* MgZrN2 [P3m1, #156], native Zr interstitial: ML-r2SCAN with HSE06 band edges (remark: further charges may be stable) (+1/0) charge transition level above the VBM 2.77 eV
* BeSiAsP [Cc, #9], Co substitutional on Be: ML-r2SCAN with HSE06 band edges (remark: further charges may be stable) (+1/0) charge transition level above the VBM 0.25 eV
* copper tantalum sulfide (Cu3TaS4) [P-43m, #215], H substitutional on S: ML-HSE06 (remark: further charges may be stable) (+1/0) charge transition level above the VBM 1.29 eV
* CdBaS2 [Pmc2_1, #26], S on the Cd site: ML-HSE06 (remark: further charges may be stable) (+1/0) charge transition level above the VBM 0.69 eV
* Hf2SnF11 [Ibam], S on F's site: ML-HSE06 (remark: further charges may be stable) (+1/0) charge transition level above the VBM 1.06 eV
* DyBiO3 [Pnma, #62], native Dy interstitial: ML-HSE06 (remark: further charges may be stable; 4f levels left out) (+1/0) charge transition level above the VBM 2.59 eV
* zirconium(IV) oxide (ZrO2) [C222_1, #20], Cu at an interstitial site: ML-HSE06 (remark: further charges may be stable) (+1/0) charge transition level above the VBM 4.43 eV
* Cu2ZnSnS4 [Pmn21], Sb on Sn's site: ML-HSE06 (remark: further charges may be stable) (+1/0) charge transition level above the VBM 0.55 eV
* ordered CuIn0.5Al0.5S2 [I-42m, #121], Cr substitutional on Cu: ML-HSE06 (remark: further charges may be stable) (+1/0) charge transition level above the VBM 0.97 eV
* Mo3Te2Se4 [P-6m2], N on Se's site: ML-r2SCAN+rVV10 with HSE06 band edges (remark: further charges may be stable) (+1/0) charge transition level above the VBM 0.14 eV
* HgZn2S3 [Fdd2, #43], native S interstitial: ML-r2SCAN with HSE06 band edges (remark: further charges may be stable) (+1/0) charge transition level above the VBM 0.64 eV
* Ca2GaSbO6 [I4/m, #87], H at an interstitial site: ML-HSE06 (remark: further charges may be stable) (+1/0) charge transition level above the VBM 3.94 eV